Estimated by a model fitted to DFT

ML-predicted HSE06 predicts that a pair made of antisite silicon on the carbon sublattice and a carbon-site vacancy in 4H-SiC (P6_3mc) (remark: shallow levels aren't counted) has a (2-/-) CTL above the VBM of 2.74 eV.
ML-predicted HSE06 gives a pair made of substitutional carbon on the oxygen site and copper in an interstitial position in monoclinic ZrO2 (remark: shallow levels aren't counted) a (0/2+) CTL above the VBM of 2.64 eV.
estimated HSE06 predicts that a pair made of substitutional calcium on the hafnium site and substitutional calcium on the hafnium site in baddeleyite-type HfO2 (remark: shallow levels aren't counted) has a (2-/-) CTL above the VBM of 1.1 eV.